compound  symmetry  theory  remark  predicted change in the smallest direct energy gap per unit volumetric strain [eV]
AgZrScO₄  Imma  ML-r2SCAN meta-GGA  -  -0.07
Gd₅Sc₃O₁₂  I2₁2₁2₁  ML-r2SCAN meta-GGA  -  -1.83
Ca₁₀Hf₅V₃Mo₂O₃₀  C222  ML-r2SCAN+U  -  1.02
Ag₂Ta₂(V₂O₇)₃  P6₃/m  ML-r2SCAN meta-GGA  -  2.14
HoTl₅Te₂As₂S₅  C2  ML-r2SCAN+rVV10  4f levels left out  2.65
Rb2PbI4Br2  P-1  ML-r2SCAN+U+rVV10  -  1.93
GeSeS  Cc  ML-r2SCAN+rVV10  -  1.29
Sc2P6SeS18O  P-3m1  ML-r2SCAN+rVV10  -  0.29